Properties predicted by machine learning for possibly hypothetical materials (not simulated directly):

[ML-r²SCAN] MgZrMoO6 (space group I4/mmm) (remark: without LO-TO splitting): ω_max(Γ) = 859 1/cm
[ML-r²SCAN] Rb3RuO5 (space group P3121) (remark: without LO-TO splitting): ω_max(Γ) = 830 1/cm
[ML-r²SCAN+U] InWO4 (space group Cmmm) (remark: without LO-TO splitting): ω_max(Γ) = 821 1/cm
[ML-r²SCAN] Ba3Ge2B6O16 (space group P-1) (remark: without LO-TO splitting): ω_max(Γ) = 1384 1/cm
[ML-r²SCAN+U] MoMn(LiO3)2 (space group R-3) (remark: without LO-TO splitting): ω_max(Γ) = 834 1/cm
[ML-r²SCAN+rVV10] RbNa3Fe4Se8 (space group Immm) (remark: without LO-TO splitting): ω_max(Γ) = 307 1/cm
[ML-HSE] K4O(SO4) (space group P21/m) (remark: without LO-TO splitting): ω_max(Γ) = 1118 1/cm
[ML-r²SCAN] CdAgLaSe2S (space group Cmcm) (remark: without LO-TO splitting): ω_max(Γ) = 262 1/cm
[ML-r²SCAN+rVV10] Rb2S3 (space group Cmc21) (remark: without LO-TO splitting): ω_max(Γ) = 467 1/cm
[ML-r²SCAN] ordered Mg0.5Zn0.5O (space group Pmc21) (remark: without LO-TO splitting): ω_max(Γ) = 576 1/cm
[ML-PBEsol+U] CsKF3 (space group I4/mcm) (remark: without LO-TO splitting): ω_max(Γ) = 376 1/cm
[ML-r²SCAN] Sr2CdRhO6 (space group I4/m) (remark: without LO-TO splitting): ω_max(Γ) = 696 1/cm
[ML-r²SCAN] Cu2BaSnS4 (space group P21) (remark: without LO-TO splitting): ω_max(Γ) = 363 1/cm
[ML-r²SCAN+U] Sr5Fe4MoO15 (space group C2/m) (remark: without LO-TO splitting): ω_max(Γ) = 746 1/cm
[ML-r²SCAN] Pd5ZnAu (space group P4/mmm) (remark: without LO-TO splitting): ω_max(Γ) = 220 1/cm
[ML-r²SCAN] AlCrS3 (space group Pnma) (remark: without LO-TO splitting): ω_max(Γ) = 484 1/cm